Al6In2Mn in P-62m; ML-r2SCAN; G: 25.9 GPa
ZnAs2 in P21/c, As–Zn exchange defect, charge: 0; ML-r2SCAN; antisite pair formation energy (nearby sites): 2.31 eV
Co7Mg3B2 in R-3m; ML-r2SCAN; resistivity ρ at 300 K: 38.3 μΩ cm
Zn3MgTe4 in P-43m, tellurium hopping between interstitial positions, path: the easiest; ML-HSE06 on a learned potential's paths; migration energy: 0.21 eV
ζ-Fe2N-structured Mo2C (110)/Nb (110) interface; ML-r2SCAN+rVV10 (remark: this method failed a lab check); ideal work of separation (W_sep): 4.62 J m-2
amorphous As31S36Se33; ML-HSE06 (remark: a learned potential made the glass); estimated band gap Eg excluding band-tail states: 2.44 eV
rhombohedral KSmS2 (0001)/tetragonal HgCdTe2 (100) [zincblende (110)] junction; ML-r2SCAN+rVV10 with HSE06 band edges (remark: 4f levels left out); VBM of KSmS2 relative to HgCdTe2: 0.60 eV
Be4CaBa3I16 in P21/m; ML-r2SCAN+rVV10; estimated energy band gap: 3.84 eV
ScPd2Ga contact to F-terminated diamond (110); ML-r2SCAN; interfacial energy: -4.21 J m-2
Rh7PtGa24La8(101) in I4mm; ML-r2SCAN+rVV10; surface energy per unit area: 1.39 J m-2
K2Ba2Mg3UAs2O14 in P21/m; ML-r2SCAN0; formation energy: -2.63 eV/atom
Hf3Ag4Zn4 in Immm; ML-r2SCAN; bulk modulus B: 117 GPa
amorphous Si60C40 oxynitride with 46% N; ML-r2SCAN with HSE06's shift (remark: a learned potential made the glass; this method failed a lab check); estimated Tauc optical gap: 4.28 eV
rhombohedral ZnPdF6 (01-12)/monoclinic CaGa4O7 (100) interface; ML-r2SCAN+rVV10 (remark: this method failed a lab check); separation work: 1.20 J m-2
YNi on Ge(111); ML-r2SCAN with HSE06 band edges (remark: this method failed a lab check); Schottky barrier height for electrons: 0.43 eV
RuFeTiSi in F-43m, arsenic substitutional on silicon (As_Si); ML-r2SCAN with HSE06 band edges (remark: further charges may be stable); acceptor ionization energy (0/−): 1.18 eV
GaNiBa2(0001) in R3m; ML-RPBE; RPBE adsorption energy of H: -0.41 eV
amorphous TaSmO4 on top of GaN; ML-r2SCAN with hybrid band edges (remark: a learned potential made the glass; this method failed a lab check; 4f levels left out); CBM of TaSmO4 relative to GaN: 1.62 eV
Rh2SrGeP in I4mm; ML-r2SCAN; Drude plasma frequency: 3.75 eV
CaTe2O5 in P42/nbc, calcium self-interstitial (Ca_i), defect formation energy minimized over growth conditions; ML-r2SCAN with HSE06 band edges (remark: further charges may be stable); formation energy (EF = Eg/2): 2.98 eV
W3Te2Se4(100) in C2/c, from the bulk band edges; ML-r2SCAN+rVV10; VBM depth below vacuum: 4.95 eV
rhombohedral Ba2NF (10-14)/rhombohedral CaCN2 (01-12) interface; ML-r2SCAN+rVV10 (remark: this method failed a lab check); separation work: 0.61 J m-2
TaYO4 in C2/c; ML-r2SCAN; electronic dielectric permittivity εel (r2SCAN meta-GGA): 4.31
Ag5Sc35Te31 in Cmmm; ML-r2SCAN; resistivity ρ at 300 K: 102 μΩ cm
interface of GaAs1−xSbx (x = 0.6875) with InxAl1−xAs (x = 0.1875), (001) orientation, at the in-plane lattice constant of InP; ML-HSE06 with spin–orbit coupling (remark: this method failed a lab check); CBM of In0.1875Al0.8125As relative to GaAs0.3125Sb0.6875: 0.15 eV
Li3Zr2Ti2Ag2 in R-3m, (20-25) surface; ML-r2SCAN; surface energy per unit area: 1.27 J m-2
amorphous Sb24As20Te56; ML-r2SCAN+rVV10 (remark: a learned potential made the glass); Young's modulus (Y): 20.8 GPa
AlTlBa2O5 in P21/c; ML-HSE06; optical permittivity ε_opt: 3.78
PtIrZrSc in F-43m, neutral zirconium monovacancy (V_Zr), μ_Zr at the Zr-rich limit; ML-r2SCAN; defect formation energy: 1.72 eV
InSc2TiC2 in P63/mmc; ML-r2SCAN; resistivity ρ at 300 K: 19.5 μΩ cm
amorphous Si16Te74S10; ML-r2SCAN+D3 (remark: a learned potential made the glass); estimated band gap Eg excluding band-tail states: 1.12 eV
amorphous As22Ge32Se24Te22; ML-r2SCAN with HSE06's shift (remark: a learned potential made the glass; this method failed a lab check); estimated Tauc optical gap: 0.76 eV